Every entry in this file is a machine-learned estimate of what the listed functional would return, not a calculated or measured result. Some random noise has been added.

Question: For interstitial C at the Si(110) face beneath a layer of ZrH (relaxed from COD 1540981) (remark: an idealized interface), what is the segregation energy per dopant atom in surrogate r2SCAN? Answer: about -2.4 eV.
For the nearest-neighbour configuration of the Zr_i defect and one Ga atom in place of a host Si atom in zircon, ZrSiO4, surrogate HSE06 gives the pair stabilization energy (energy saved by combining two neutral defects into a neutral complex) as 6.64 eV.
Using surrogate r2SCAN, we find that the film-substrate work of separation (including relaxation, with the impurity remaining on the surface where it is more stable) for TiAl(101) in contact with La2SiO5(-101) (X1 oxyorthosilicate structure) across an interface containing F at a coverage of 0.75 ML (remark: not checked against measurements) is 0.4 J/m2.
Surrogate HSE06 | a single Cu interstitial directly beside an interstitial Zr atom in rutile SnO2 | neutral-state binding energy | -0.2 eV
Going by surrogate HSE06, the pairing energy (isolated neutral defects minus neutral pair, positive if bound) for a complex of the W_Ge substitutional defect and the Nb_Ge substitutional defect at nearest-neighbour separation in SiGe, ordered as zinc blende (the real alloy is random) should be 1.72 eV.
As for the Ta interstitial placed at the Ta2Si (CuAl2 type)-on-Si(001) interface (remark: an idealized interface), the bulk-to-interface transfer energy (dopant energy at the best interface site minus that in the semiconductor) with surrogate r2SCAN comes out at about -2.38 eV.
The entry for C occupying one Ge site as a nearest neighbour of the C-on-Ge substitution in germanium records the surrogate HSE06 defect binding energy (pair and separate parts all uncharged, positive means bound) as about -0.8 eV.
Our surrogate r2SCAN estimate of the relaxed work of separation (impurity left on the energetically preferred surface) for an interface holding Cl at 5.1 atoms per nm² between CuZn(110) and GaN(10-10) (wurtzite structure) (remark: not checked against measurements) is about 0.31 J/m².
